Within ML-r2SCAN+rVV10, Ca3Al (Cmcm) is found to have an estimated band gap of 0.00 eV.